ML-DFT-HSE06 gives a vacant Se site (Va_Se) in BaYCuSe₃ in Cmcm (remark: further charges may be stable) an ε(0/+1) − Ev of 1.3 eV.
ML-r²SCAN with HSE06 band edges gives H vacancy in NaCaSiS3(SH) in P21 (remark: further charges may be stable) an ε(0/+1) − Ev of 1.0 eV.